Estimated by a model fitted to DFT

Crystal; Case; Functional; Binding energy (positive if they attract) (Ag_Hf(0) + Si_Hf(0) → Ag_Hf–Si_Hf(0)) [eV]
monoclinic HfO2; Ag_Hf–Si_Hf; ML-estimated DFT-HSE06; 1.13